Machine-learning estimates, not calculations

Pt(111) [Fm$\bar{3}$m] grown on MgSb$_2$O$_6$(001) [P4$_2$/mnm] by ML-estimated r2SCAN+rVV10 (remark: this method failed a lab check: work of separation) → work per unit area to separate the interface into two free surfaces 2.18 J/m²
VH$_2$(110) [Fm$\bar{3}$m] grown on Co(0001) [P6$_3$/mmc] by ML-estimated r2SCAN+rVV10 → work per unit area to separate the interface into two free surfaces 3.58 J/m²
I4/mcm Mo5Ge3(100) on P42/mnm MgTa2O6(101) by ML-estimated r2SCAN+rVV10 (remark: this method failed a lab check: work of separation) → work per unit area to separate the interface into two free surfaces 1.88 J/m²
Ni(111)/LaAlO$_3$(10$\bar{1}$4) by ML-estimated r2SCAN+rVV10 (remark: this method failed a lab check: a work of adhesion's change between two substrates) → reversible work per unit area to separate the interface into two free surfaces 1.48 J/m²
Cmcm NiB(110) on Cmcm LaRh(001) by ML-estimated r2SCAN+rVV10 → work per unit area to separate the interface into two free surfaces 3.19 J/m²
TiSi$_2$(010) [Cmcm] grown on In$_2$Ge$_2$O$_7$(010) [C2/m] by ML-estimated r2SCAN+rVV10 (remark: this method failed a lab check: work of separation) → work per unit area to separate the interface into two free surfaces 2.51 J/m²
Hf(0001) [P6$_3$/mmc] grown on RbYS$_2$(10$\bar{1}$4) [R$\bar{3}$m] by ML-estimated r2SCAN+rVV10 (remark: this method failed a lab check: work of separation) → work per unit area to separate the interface into two free surfaces 1.12 J/m²
R-3m Ti8C5(01-12) on Fm-3m NaCl(100) by ML-estimated r2SCAN+rVV10 (remark: this method failed a lab check: work of separation) → work per unit area to separate the interface into two free surfaces 0.41 J/m²
P4/mmm CoPt(100) on Pm-3m BaSnO3(100) by ML-estimated r2SCAN+rVV10 (remark: this method failed a lab check: work of separation) → work per unit area to separate the interface into two free surfaces 2.22 J/m²
MoO$_2$(010) [P2$_1$/c] grown on BiTaO$_4$(010) [Pnna] by ML-estimated r2SCAN+rVV10 (remark: this method failed a lab check: work of separation) → work per unit area to separate the interface into two free surfaces 0.55 J/m²
RuAl(110) on ThO2(110) (fluorite structure) by ML-estimated r2SCAN+rVV10 (remark: this method failed a lab check: a work of adhesion's change between two substrates) → reversible work per unit area to separate the interface into two free surfaces 1.25 J/m²
TaP(103) [I4$_1$md] grown on Ga(100) [Cmce] by ML-estimated r2SCAN+rVV10 → work per unit area to separate the interface into two free surfaces 1.48 J/m²
Ru$_4$Si$_3$(001) [Pnma] grown on FePt(001) [P4/mmm] by ML-estimated r2SCAN+rVV10 → work per unit area to separate the interface into two free surfaces 4.11 J/m²
AgAlS$_2$(110) [I$\bar{4}$2d] grown on RbNdSe$_2$(10$\bar{1}$4) [R$\bar{3}$m] by ML-estimated r2SCAN+rVV10 → work per unit area to separate the interface into two free surfaces 0.55 J/m²
Hf(0001) on Ta2Si(101) (CuAl2 structure) by ML-estimated r2SCAN+rVV10 (remark: this method has passed no lab check, and failed one on pairs that react) → reversible work per unit area to separate the interface into two free surfaces 4.18 J/m²
CuAu(001) [P4/mmm] grown on Cu$_3$Au(100) [Pm$\bar{3}$m] by ML-estimated r2SCAN+rVV10 → work per unit area to separate the interface into two free surfaces 3.48 J/m²
ScSe(100) [Fm$\bar{3}$m] grown on VB$_2$(10$\bar{1}$2) [P6/mmm] by ML-estimated r2SCAN+rVV10 → work per unit area to separate the interface into two free surfaces 2.21 J/m²
NbC(100) [Fm$\bar{3}$m] grown on ZrRh$_3$(110) [Pm$\bar{3}$m] by ML-estimated r2SCAN+rVV10 → work per unit area to separate the interface into two free surfaces 3.41 J/m²
AlTi$_4$N$_3$(0001) [P6$_3$/mmc] grown on Hf$_2$Ge(112) [I4/mcm] by ML-estimated r2SCAN+rVV10 → work per unit area to separate the interface into two free surfaces 3.89 J/m²
Fe$_4$N(110) [Pm$\bar{3}$m] grown on AlInN$_2$(100) [Pmc2$_1$] [wurtzite (11-20)] by ML-estimated r2SCAN+rVV10 (remark: this method failed a lab check: work of separation) → work per unit area to separate the interface into two free surfaces 3.32 J/m²
TaSb$_2$(20$\bar{1}$) [C2/m] grown on YSi(111) [Cmcm] by ML-estimated r2SCAN+rVV10 → work per unit area to separate the interface into two free surfaces 1.57 J/m²
Sr$_2$Ru$_3$O$_{10}$(100) [C2/m] grown on NbB(001) [Cmcm] by ML-estimated r2SCAN+rVV10 → work per unit area to separate the interface into two free surfaces 3.17 J/m²
FeCo(110) [Pm$\bar{3}$m] grown on CuBSe$_2$(110) [I$\bar{4}$2d] by ML-estimated r2SCAN+rVV10 (remark: this method failed a lab check: work of separation) → work per unit area to separate the interface into two free surfaces 2.02 J/m²
Rh(001)/YAlO$_3$(100) by ML-estimated r2SCAN+rVV10 (remark: this method failed a lab check: a work of adhesion's change between two substrates) → reversible work per unit area to separate the interface into two free surfaces 1.64 J/m²
Th(110) [Fm$\bar{3}$m] grown on ZrGeO$_4$(001) [I4$_1$/a] by ML-estimated r2SCAN+rVV10 (remark: this method failed a lab check: work of separation) → work per unit area to separate the interface into two free surfaces 2.48 J/m²
LaYO$_3$(100) [Pnma] grown on InGaAs$_2$(001) [P$\bar{4}$m2] [zincblende (100)] by ML-estimated r2SCAN+rVV10 → work per unit area to separate the interface into two free surfaces 1.08 J/m²
CaCd$_2$P$_2$(10$\bar{1}$1) [P$\bar{3}$m1] grown on Ba$_2$CaWO$_6$(110) [I4/m] by ML-estimated r2SCAN+rVV10 → work per unit area to separate the interface into two free surfaces 0.94 J/m²
HfRu(100) [Pm$\bar{3}$m] grown on Ti$_3$AlC(100) [Pm$\bar{3}$m] by ML-estimated r2SCAN+rVV10 → work per unit area to separate the interface into two free surfaces 4.41 J/m²
PdAs$_2$(100) [Pa$\bar{3}$] grown on YbIn(100) [Pm$\bar{3}$m] by ML-estimated r2SCAN+rVV10 → work per unit area to separate the interface into two free surfaces 2.4 J/m²
MgSc$_2$S$_4$(110) [Fd$\bar{3}$m] grown on Cu$_2$GeS$_3$(010) [Cc] by ML-estimated r2SCAN+rVV10 → work per unit area to separate the interface into two free surfaces 0.73 J/m²
NiAl(110)/LiCl(001) by ML-estimated r2SCAN+rVV10 (remark: this method failed a lab check: a work of adhesion's change between two substrates) → reversible work per unit area to separate the interface into two free surfaces 0.27 J/m²
Cu$_2$GeTe$_3$(121) [Imm2] grown on Ir(111) [Fm$\bar{3}$m] by ML-estimated r2SCAN+rVV10 → work per unit area to separate the interface into two free surfaces 2.48 J/m²